{"compound": "Cu2CdSiTeSe3", "space_group": "Cm", "system": "In on Cd's site, in the growth that favours it most", "method": "ML-r²SCAN with HSE06 band edges", "remark": "further charges may be stable", "defect formation energy at mid-gap [eV]": 0.48}
{"compound": "Mn2Pt9Zn", "space_group": "P4/mmm, no. 123", "method": "ML-r2SCAN", "enthalpy of formation [eV atom⁻¹]": -0.47}
{"compound": "film of CoAl(110) on Bi2O3(010) (bismite type)", "method": "ML-r²SCAN+rVV10 with HSE06 band edges", "n-type barrier height [eV]": 1.15}
{"compound": "Cu2CdI4", "space_group": "I-42m", "method": "ML-HSE06", "high-frequency dielectric constant": 4.68}
{"compound": "C19H15NO4", "space_group": "P-1", "method": "ML-r²SCAN+rVV10", "electron band mass [mₑ]": 8.3}
{"compound": "Co28Al", "space_group": "I-43m, no. 217", "system": "(211) facet", "method": "ML-RPBE", "RPBE ΔE_ads(*O) [eV]": -0.40}
{"compound": "Ti2Ga/AlSb(001) interface", "method": "ML-r²SCAN with HSE06 band edges", "remark": "this method failed a lab check", "n-type barrier height [eV]": 1.00}
{"compound": "largely disordered Al3Ru on amorphous HfSiO4 with 7 O/nm² between them", "method": "ML-r2SCAN", "remark": "a learned potential made the glass", "W_sep (unrelaxed) [J m-2]": 2.33}
{"compound": "Ba0.5Pb0.5Hf0.75Ti0.25O3–BiLuO3 heterointerface (substrate: NaNbO3(001))", "method": "an ML model of a dielectric-dependent hybrid+SOC", "remark": "this method failed a lab check", "valence band lineup (Ba0.5Pb0.5Hf0.75Ti0.25O3 measured from BiLuO3) [eV]": -0.51}
{"compound": "ReO3Cl", "space_group": "P21/c", "method": "ML-r2SCAN", "bulk modulus K [GPa]": 10.5}
{"compound": "K2RuONBr5", "space_group": "Pnma, no. 62", "method": "ML-r2SCAN", "hole effective mass [mₑ]": 6.2}
{"compound": "β-(AlxGa1−x)2O3 (x = 0.375)–β-AlGaO3 heterointerface (substrate: β-Ga2O3(010))", "method": "an ML model of a dielectric-dependent hybrid+SOC", "remark": "this method failed a lab check", "valence band lineup (β-Al0.75Ga1.25O3 measured from β-AlGaO3) [eV]": 0.03}